A neutral Mg vacancy in Ba24Ca2La6MgGa3 (P3) (Mg-rich) was studied in ML-DFT-r2SCAN, where its ΔE_f equals 0.49 eV.
Within ML-DFT-r2SCAN, the neutral iridium vacancy (V_{Ir}) in Ir9Co3Al2Mg16La24 (P4/mmm) (Ir-rich growth conditions) is found to have a ΔE_f of 1.51 eV.
The neutral oxygen vacancy (V_{O}) in Ti3Co9Si16B2O50 (P1) (O-rich growth conditions) was studied in ML-DFT-r2SCAN, where its ΔE_f equals 4.88 eV.
A neutral Sb vacancy in NaRu2Sb (Fm-3m) (Sb-rich) was studied in ML-r2SCAN+rVV10, where its ΔE_f equals 3.52 eV.
Within ML-DFT-r2SCAN, the neutral tungsten vacancy (V_{W}) in WLa6O12 (R-3) (W-rich growth conditions) is found to have a ΔE_f of 15.56 eV.
The neutral oxygen vacancy (V_{O}) in Sc2TiO2 (I4/mmm) (O-rich growth conditions) was studied in ML-DFT-r2SCAN, where its ΔE_f equals 6.46 eV.
Within ML-DFT-r2SCAN, the neutral zirconium vacancy (V_{Zr}) in Ni3CoZr2C4 (I4/mmm) (Zr-rich growth conditions) is found to have a ΔE_f of 5.28 eV.
Within ML-DFT-r2SCAN, a neutral Hf vacancy in HfSn2O6 (R3m) (Hf-rich) is found to have a ΔE_f of 16.49 eV.